# Values estimated by a neural network for real and hypothetical materials (not simulated directly)

Q: What does ML-r2SCAN+rVV10 give for a film of KF(100) [Fm-3m] on ZnTe(110) [F-43m] (remark: this method failed a lab check)?
A: The work of separation is 0.19 J/m².